Neural-network predictions for possibly hypothetical materials.

| Formula | Symmetry | Functional | Static k value |
|---|---|---|---|
| BaIn2Te4 | P4/nbm | ML-r²SCAN and r²SCAN+rVV10 | 11.3 |
| La3Fe2NiTe3S6 | P-1 | ML-DFT (r2SCAN) | 26.0 |
| Sc2BAs3O12 | P6_3/m | ML-hybrid DFT (HSE06) | 7.5 |
| BaCaP2Se7 | P2_1/c | ML-r²SCAN and HSE06 | 9.9 |
| Ce3TaO7 | C222_1 | ML-DFT (PBEsol) | 29.4 |
| MgCdGa4S8 | P-4 | ML-r²SCAN and HSE06 | 8.1 |
| Co3O2(BO3) | Pbam | ML-r²SCAN+U and HSE06 | 8.7 |
| ZnCrB3O7 | Cmme | ML-r²SCAN+U and HSE06 | 9.4 |
| Sn2Ge2O7 | C2 | ML-r²SCANh | 14.9 |
| Sr6YSc2In3S15 | P-1 | ML-r²SCAN and r²SCAN+rVV10 | 15.8 |
| CaCo3Ti4O12 | R3 | ML-r²SCAN+U, with HSE06's ε∞ | 63.5 |
| Ag3VSe4 | P-43m | ML-r²SCAN and r²SCAN+rVV10 | 6.6 |
| FeF4 (iron(IV) fluoride) | F222 | ML-r²SCAN and HSE06 | 6.35 |
| Sr2Fe2AsO3 | P4/nmm | ML-r²SCAN+U, with HSE06's ε∞ | 19.5 |
| AcCoH6 | R-3m | ML-DFT (r2SCAN) | 14.9 |
| Cu3Ga2CrO6 | P6_3/mcm | ML-r²SCAN+U and HSE06 | 8.9 |
| LiAlF6·H2O | Imma | ML-DFT (r2SCAN) | 5.69 |
| Mg2SnGeAs4 | P-1 | ML-DFT (r2SCAN) | 12.4 |
| Na4Hf5O12 | P-3m1 | ML-DFT (r2SCAN) | 17.8 |
| Sr6Mg4Pd15O40 | R-3m | ML-DFT (r2SCAN) | 10.4 |
| YGa7N8 | Cm | ML-DFT (r2SCAN) | 11.2 |
| Ca2SiSe2S2 | P2_1/m | ML-r²SCAN and r²SCAN+rVV10 | 13.8 |
| CaMg2AsSb | P3m1 | ML-DFT (r2SCAN) | 14.9 |
| NbON (niobium(V) oxynitride) | P2_1/c | ML-DFT (r2SCAN) | 28.8 |